Surrogate-model predictions

silicon carbide in P63mc, diffusion of the I_C-V_C complex, 4H, q = +1 by ML-predicted r²SCAN -> migration barrier 5.38 eV
indium oxide in Ia-3, diffusion of interstitial Ga, bixbyite, q = +3 by estimated r²SCAN -> migration barrier 1.01 eV
zinc telluride in F-43m, diffusion of interstitial Au, zinc-blende, q = +1 by ML-predicted HSE -> migration barrier 0.36 eV
alumina in R-3c, diffusion of interstitial Co, corundum, q = +2 by surrogate r²SCAN -> migration barrier 3.27 eV
BeO in P63mc, Ga migration by the interstitial mechanism, wurtzite, charge -1 by estimated r²SCAN -> migration barrier 0.96 eV
magnesium oxide in Fm-3m, diffusion of interstitial Na, rock-salt, q = +1 by ML-predicted HSE -> migration barrier 1.16 eV
aluminum nitride in P63mc, diffusion of interstitial Co, wurtzite, q = +2 by estimated r²SCAN -> migration barrier 1.65 eV
disilicon dinitride oxide in Cmc21, diffusion of interstitial Mn, orthorhombic, q = 0 by estimated HSE -> migration barrier 0.41 eV
HfSiO4 in I41/amd, W migration by the interstitial mechanism, zircon-type, charge +4 by ML-r²SCAN -> migration barrier 1.17 eV
gallium oxide in C2/m, diffusion of interstitial W, β-phase, q = +4 by ML-predicted r²SCAN -> migration barrier 1.42 eV
silicon nitride in P63/m, diffusion of interstitial Sb, β-phase, q = +1 by surrogate HSE -> migration barrier 0.1 eV
zinc sulfide in F-43m, diffusion of the As_S-V_S complex, zinc-blende, q = +3 by surrogate HSE -> migration barrier 1.75 eV